Estimates for ideal, clean interfaces

Within surrogate r2SCAN+rVV10, a film of tetragonal Nb3B2(100) on cubic Si(110) (remark: this method failed a lab check: work of separation) is found to have a separation work of 3.9 J m⁻². Within surrogate r2SCAN+rVV10, a film of tetragonal BaNb4O6(100) on hexagonal Hf(0001) is found to have a separation work of 3.6 J m⁻². Within surrogate r2SCAN+rVV10, a film of hexagonal LaGa2(10-12) on cubic Nb3Pt(110) is found to have a separation work of 3.2 J m⁻². Within surrogate r2SCAN+rVV10, a film of trigonal PtTe2(0001) on cubic NbRh3(110) is found to have a separation work of 2.2 J m⁻². Within surrogate r2SCAN+rVV10, the Cu(111)/HfN(110) interface (remark: this method has passed no lab check, and failed one on pairs that react) is found to have an ideal work of separation (W_sep) of 3.1 J m⁻². Zr(0001) on TiO2-ended BaTiO3(001) (cubic perovskite structure) was studied in surrogate r2SCAN+rVV10 (remark: this method failed a lab check: a work of adhesion's change between two substrates), where its ideal work of separation (W_sep) equals 3.3 J m⁻². a film of cubic YB12(111) on cubic Au(111) was studied in surrogate r2SCAN+rVV10, where its separation work equals 2.5 J m⁻². Within surrogate r2SCAN+rVV10, the Pb(001)/diamond-type C(001) interface (remark: this method failed its lab check) is found to have an ideal work of separation (W_sep) of 1.2 J m⁻². Within surrogate r2SCAN+rVV10, a film of tetragonal W5Si3(100) on orthorhombic Nb5B6(010) is found to have a separation work of 3.3 J m⁻². a film of hexagonal VB2(10-11) on tetragonal Sr2ZnN2(001) was studied in surrogate r2SCAN+rVV10 (remark: this method failed a lab check: work of separation), where its separation work equals 1.1 J m⁻². Within surrogate r2SCAN+rVV10, a film of triclinic Nb2Se9(010) on trigonal SrZn2As2(10-11) is found to have a separation work of 0.5 J m⁻². P-6m2 WN(0001) on P21/c SrBiO3(10-1) was studied in surrogate r2SCAN+rVV10 (remark: this method failed a lab check: work of separation), where its separation work equals 4 J m⁻².